Machine-learning estimates, not calculations

{"compound": "hexagonal PdTe(0001) grown on TiSi2(021) [Cmcm]", "method": "surrogate r²SCAN+rVV10", "ideal work of separation (W_sep) [J m⁻²]": 2.34}
{"compound": "Fe(110) on LaInO3(001) (orthorhombic perovskite structure)", "method": "surrogate r²SCAN+rVV10", "remark": "this method failed a lab check: a work of adhesion's change between two substrates", "separation work [J m⁻²]": 2.15}
{"compound": "tetragonal ZrSiS(001) grown on cubic ScAl3(100)", "method": "surrogate r²SCAN+rVV10", "ideal work of separation (W_sep) [J m⁻²]": 1.29}
{"compound": "Chevrel-phase Mo3Te4(01-12) grown on orthorhombic Sc2S3(001)", "method": "surrogate r²SCAN+rVV10", "remark": "this method failed a lab check: work of separation", "ideal work of separation (W_sep) [J m⁻²]": 0.53}
{"compound": "rhombohedral Y2C(10-14) grown on hexagonal Mn5Ge3(10-10)", "method": "surrogate r²SCAN+rVV10", "ideal work of separation (W_sep) [J m⁻²]": 2.2}
{"compound": "orthorhombic GdAlO3(001) grown on cubic Cu3NbS4(110)", "method": "surrogate r²SCAN+rVV10", "ideal work of separation (W_sep) [J m⁻²]": 1.28}
{"compound": "α-Al(110) grown on α-W(111)", "method": "surrogate r²SCAN+rVV10", "ideal work of separation (W_sep) [J m⁻²]": 4.77}
{"compound": "P63/mmc PtSn(10-10) on Pnma Ru2Si(100)", "method": "surrogate r²SCAN+rVV10", "ideal work of separation (W_sep) [J m⁻²]": 2.93}
{"compound": "hexagonal Hf5Al3N(10-10) grown on Cu3Au-type NbIr3(110)", "method": "surrogate r²SCAN+rVV10", "ideal work of separation (W_sep) [J m⁻²]": 5.28}
{"compound": "P42/mnm NiF2(100) on P42/mnm MgTa2O6(100)", "method": "surrogate r²SCAN+rVV10", "ideal work of separation (W_sep) [J m⁻²]": 2.34}
{"compound": "hexagonal NbN(10-10) grown on monoclinic Ba2Bi2O5(100)", "method": "surrogate r²SCAN+rVV10", "remark": "this method failed a lab check: work of separation", "ideal work of separation (W_sep) [J m⁻²]": 1.17}
{"compound": "cubic HfC(100) grown on CsCl-type ErMg(100)", "method": "surrogate r²SCAN+rVV10", "ideal work of separation (W_sep) [J m⁻²]": 2.32}
{"compound": "I4/mcm Ta2Ni(110) on I4/mcm Fe2B(211)", "method": "surrogate r²SCAN+rVV10", "ideal work of separation (W_sep) [J m⁻²]": 4.93}
{"compound": "hexagonal Cd(10-10) grown on hexagonal Nb3Te4(10-10)", "method": "surrogate r²SCAN+rVV10", "ideal work of separation (W_sep) [J m⁻²]": 1.05}
{"compound": "I4/mcm Mo5Si3(101) on C2/c Ta2O5(100)", "method": "surrogate r²SCAN+rVV10", "remark": "this method failed a lab check: work of separation", "ideal work of separation (W_sep) [J m⁻²]": 1.81}
{"compound": "double perovskite Ca3WO6(001) grown on cubic CaF2(110)", "method": "surrogate r²SCAN+rVV10", "ideal work of separation (W_sep) [J m⁻²]": 1.1}